A fitted model's guesses for real and hypothetical materials.

Formula	Space group	Method	Result
orthorhombic Ra3Ge4P6	Pna2_1	ML-r²SCAN	phonon band centre 187 cm⁻¹
cubic ZnAg3	Im-3	ML-r2SCAN+rVV10	real part of the dielectric constant at a wavelength of 633 nm -22.1